Rough figures, taken from calculations and perturbed at random

Within approximate r2SCAN, the Mg interstitial, q = +2 in YOF (space group R-3m) (rhombohedral) (remark: The lowest form's or the saddle's largest moves, in the smaller cell and then in HSE06, add up to over 0.8 Å, so HSE06's value is less sure) is found to have a kinetic barrier to long-range diffusion (in all three dimensions) of 3.77 eV. Within approximate HSE06, the F_O-Zn_Al complex in alpha-Al2O3 (space group R-3c) is found to have a charge transition level (+1/0) below the conduction band minimum of 7.81 eV.